# Predictions of a model fitted to DFT for materials that may not exist (not first-principles results)

[ML-DFT-r2SCAN] As3O4 (space group I4_1/amd, no. 141) (remark: without LO-TO splitting): ω_max(Γ) = 788 cm-1